CeScO2Se in P4mm (at 300 K) was studied in ML-DFT-r2SCAN, where its lattice contribution to thermal conductivity in the isotopically pure limit equals 7.5 W/m·K. Within ML-DFT-r2SCAN, melt-quenched amorphous S-Sb (29 at.% Sb, balance S) (remark: a learned potential made the glass) is found to have a static dielectric constant of 15.5. cubic TiW(100) [bcc (100)] grown on cubic ZrRu(100), lattice match 3 was studied in ML-r2SCAN+rVV10 (remark: this method failed a lab check), where its work of separation W_sep equals 5.45 J m⁻². I4/mcm CuAl2(101) on P63/mmc MoTe2(0001) was studied in ML-r2SCAN+rVV10 with HSE06 band edges (remark: this method failed a lab check), where its electron injection barrier equals 0.38 eV. Within ML-r2SCAN+U, Zn and V on each other's sites in Zn3V2O8 in Cmce (charge: 0) is found to have a formation energy of a pair of neighbouring anti-site defects of 3.34 eV. melt-quenched amorphous Si13Y12.7Al12.7O56.7N4.9 was studied in ML-DFT-HSE06 (remark: a learned potential made the glass), where its estimated Eg (with band tails) equals 4.91 eV. Within ML-r2SCAN+rVV10, P10H6N4O5Cu in #1 is found to have an average electron effective mass of 12.1 m_0. the gold hafnium oxide AuHf7O16 in #1 was studied in ML-DFT-HSE06, where its estimated bandgap energy equals 1.84 eV. a-Nb-W (41 at.% W, balance Nb) was studied in ML-DFT-r2SCAN (remark: a learned potential made the glass; the modulus is about 15% above a fully relaxed glass's), where its Young's modulus of elasticity equals 140 GPa. Within ML-DFT-HSE06, the lithium tin sulfide Li2Sn2S3 in #166 is found to have an estimated bandgap energy of 1.14 eV. TlRaO3 in I4/mcm was studied in ML-r2SCAN, quasi-harmonic to first order, where its αV/3 at room temperature (r2SCAN) equals 19.3 10⁻⁶/K. The (110) surface of C26H34N2O4S4 in P-1 was studied in ML-r2SCAN+rVV10, where its E_surf equals 0.10 J m⁻². amorphous SiO2/HfO2 with a dipole layer of Hg oxide (3.6×10¹⁴ cations/cm²) was studied in ML-DFT-r2SCAN (remark: a learned potential made the glass; this method failed a lab check; the HfO2 is largely crystalline), where its ΔVth equals -0.661 V. K3TlAgH6Ir in #164 was studied in ML-DFT-r2SCAN, where its formation enthalpy equals -0.23 eV per atom. Within ML-r2SCAN+rVV10, hexagonal Mg(10-10) grown on cubic AlSb(110) (remark: this method failed a lab check) is found to have a work of separation W_sep of 0.98 J m⁻². the cubic V3Si(110)/cubic SrO(100) contact was studied in ML-r2SCAN+rVV10 with HSE06 band edges (remark: this method failed a lab check), where its electron injection barrier equals 0.58 eV. bilayer Sr3Si2O5(OH)4 was studied in ML-r2SCAN+rVV10 (remark: this method failed a lab check), where its ideal work of separation equals 0.436 J m⁻². Within an ML model of the study of adsorption in HSE06+D4 (starting from r2SCAN's structures), the (110) surface of CuTe in F-43m is found to have a HSE06-D4 adsorption energy of CO of -0.62 eV. Within ML-DD-r2SCANH with spin-orbit coupling, Al4Si5HgGe7As12 in #53 is found to have an estimated bandgap energy of 1.12 eV. Within ML-HSE06 + SOC, the interface of Cd0.6875Zn0.3125Se with Ga0.8125Al0.1875Sb, strained to InAs (001) (remark: this method failed a lab check) is found to have a valence band step from Al0.1875Ga0.8125Sb to Zn0.3125Cd0.6875Se of -1.35 eV. the amorphous SiO2–crystalline Hf interface was studied in ML-DFT-r2SCAN (remark: a learned potential made the glass; this method failed a lab check), where its eWF equals 3.66 eV. intermetallic Hf2MnZn3(0001) in #194 was studied in ML-DFT-r2SCAN, where its E_surf equals 1.91 J m⁻². Ba4Te3WS8O32 in #12 was studied in ML-DFT-r2SCAN, where its high-frequency dielectric constant equals 3.05. the orthorhombic IrGe(011)/hexagonal InGaO3(11-20) contact was studied in ML-r2SCAN+rVV10 with HSE06 band edges (remark: this method failed a lab check), where its electron injection barrier equals 0.19 eV.